All results below come from a machine-learned surrogate that estimates what the named method would give; none is a calculation or measurement. Some random noise has been added.

For the first-neighbour pair formed by one Li atom adsorbed on the sheet and the Hf-on-Te substitution in monolayer MoTe2 (remark: all defects neutral), ML-HSE06 gives the pairwise binding energy as about 1.7 eV.
Here the pair binding energy for the Cr_i defect in the first coordination shell of the O_i defect in SiGe (F-43m) (remark: all defects neutral) is given by ML-HSE06 as 0.33 eV.
[ML-HSE06] The interstitial binding energy (relative to the existing neutral cluster and a distant neutral interstitial, positive if bound) for interstitial Ni bound to the vacancy-centred S2V cluster in Ge (Fd-3m) is 2.1 eV.
In the case of rutile TiO2 containing the F_O substitutional defect and one Sn atom in place of a host Ti atom as nearest neighbours (remark: all defects neutral), the pair binding energy from ML-HSE06 is about 0.8 eV.
The table lists the ML-r2SCAN interfacial segregation energy (energy at the preferred interface site, taking the semiconductor interior as zero) for substitutional N on the Si site at the boundary between Si(001) and a film of ScRh3 (relaxed from COD 2310176) (remark: an idealized interface) as -1.82 eV.
The work of adhesion (energy per area to part the interface into relaxed surfaces, leaving the impurity where the energy is lower) for Mg(0001) on YSi(010) (CrB structure) with 0.82 ML of Ti where the two meet (remark: this method has passed no lab check, and failed one on pairs that react), according to ML-r2SCAN+rVV10, is 2.29 J/m2.
The ML-HSE06 result for the interstitial trapping energy (energy before capture minus energy after, neutral charge states throughout) of the vacancy-centred B4V cluster in germanium after capturing an interstitial O atom is about 2.6 eV.
With ML-r2SCAN+rVV10, the work of separation after relaxation for Ru(0001)/MoO2(100) (tugarinovite structure) with S at a dose of 1.2e15 cm^-2 between film and substrate (remark: this method has passed no lab check, and failed one on pairs that react) is about 0.68 J/m².
For the first-neighbour pair formed by a single B vacancy and the C_B substitutional defect in zinc-blende BAs (remark: all defects neutral), the pair binding energy at the ML-HSE06 level of theory is about 0.5 eV.
For Sc on the Si sublattice paired with substitutional Ru on the Ge site at nearest-neighbour distance in SiGe, the neutral complex binding energy at the ML-HSE06 level of theory is about 1.36 eV.
